Estimates for ideal, clean interfaces

Q: What does ML-predicted r2SCAN+rVV10 give for the B2 NdHg(100)/cubic ScS(100) interface?
A: The W_sep is 1.81 J/m^2.